Approximate values from a learned model for known or invented materials:

crystal  symmetry  case  method  antisite pair formation energy (nearby sites) [eV]
tetragonal Pd2AgGa3Al6Ca2  P4/mmm  gallium–silver anti-site defect pair, charge: 0  ML-r2SCAN meta-GGA  0.00